Estimated by a model fitted to DFT

[ML-r²SCAN+rVV10] P63/mmc PtSn(10-10) on I41md NbAs(103): separation work = 1.31 J/m^2